Approximate values from a learned model for materials that may not exist (not simulated directly):

Compound	Symmetry	Functional	ε″ (interband, 0.5 eV)
Ag2 Cu3 Mg6 Rh1	Cmmm	ML-DFT-r2SCAN	113
Ni6 Rh1 Zr2	C2/m	ML-DFT-r2SCAN	99
La2 Pt5 Sb2	P4/mmm	ML-DFT-r2SCAN	49
Ba1 Cu1 Ga1 Si2	I-4m2	ML-DFT-r2SCAN	38.3